{"compound": "Y2O2Se", "space_group": "P-3m1", "method": "ML-r²SCAN", "electron effective mass [m_0]": 0.6}
{"compound": "Gd2HfO5(100) slab", "space_group": "Cmcm", "system": "from the bulk band edges", "method": "ML-r²SCAN", "VBM depth below vacuum [eV]": 5.4}
{"compound": "zinc aluminate", "space_group": "Fd-3m", "method": "ML-r²SCAN", "static k value": 9}
{"compound": "ordered Cd0.5Zn0.5Sb2", "space_group": "F222", "system": "Sb on the Cd site (Sb_Cd)", "method": "ML-r2SCAN+rVV10 with HSE06 band edges", "remark": "further charges may be stable", "donor level (+1/0) above E_v [eV]": 0.7}
{"compound": "InxAl1−xAs (x = 0.875)–ZnTe heterointerface on GaSb(001)", "method": "ML-HSE06+SOC", "remark": "this method failed a lab check", "conduction band lineup (ZnTe measured from In0.875Al0.125As) [eV]": 1.4}
{"compound": "Zn8TeS7", "space_group": "R-3", "system": "Mn on Zn's site", "method": "ML-HSE06", "remark": "further charges may be stable", "acceptor ionization energy (0/-1) [eV]": 2.6}
{"compound": "bilayer VFeTe3", "method": "ML-r2SCAN+rVV10", "remark": "this method failed a lab check", "interfacial work of separation [J/m²]": 0.33}
{"compound": "Y9ScSb8Ru2", "space_group": "P6_3/mmc", "method": "ML-LDA", "K_0 [GPa]": 83}
{"compound": "InxGa1−xSb (x = 0.1875)–In0.3125Al0.6875As0.3125Sb0.6875 heterointerface on InP(001)", "method": "ML-HSE06+SOC", "remark": "this method failed a lab check", "conduction band lineup (In0.3125Al0.6875As0.3125Sb0.6875 measured from In0.1875Ga0.8125Sb) [eV]": 0.2}
{"compound": "crystalline Ti3HfN4 gate on Al2O3, interfacial oxygen 4.5 nm⁻²", "method": "ML-r²SCAN", "remark": "a learned potential made the glass; this method failed a lab check", "effective work function of the metal on the dielectric [eV]": 5.1}
{"compound": "P63/mmc Mg(0001) on R-3m TlBiS2(10-14), fit 2", "method": "ML-r2SCAN+rVV10", "remark": "this method failed a lab check", "separation work [J/m²]": 0.9}
{"compound": "Pnma TlAgTe(101) on R3m Sb2TeSe2(0001), fit 2", "method": "ML-r2SCAN+rVV10 with HSE06 band edges", "valence band lineup (TlAgTe measured from Sb2TeSe2) [eV]": 0.4}
{"compound": "Mg solute in hcp Co at 550 K", "method": "ML-r²SCAN", "Gibbs energy of GB segregation [eV]": -0.5}
{"compound": "Cu2Ta4O11(40-1) slab", "space_group": "Cc", "method": "ML-r²SCAN", "surface energy [J/m²]": 1.1}
{"compound": "a-SiO2–MgO–Y2O3 (50.8 mol% SiO2, 36.2 mol% MgO, 13 mol% Y2O3)", "method": "ML-HSE06", "remark": "a learned potential made the glass", "estimated bandgap with tail states [eV]": 5.6}
{"compound": "ordered CuIn0.5Al0.5Te2", "space_group": "I-42m", "system": "Co on the Al site (Co_Al), at the allowed chemical potentials that minimize its formation energy", "method": "ML-r2SCAN+rVV10 with HSE06 band edges", "remark": "further charges may be stable", "formation energy with the Fermi level at midgap [eV]": 0.4}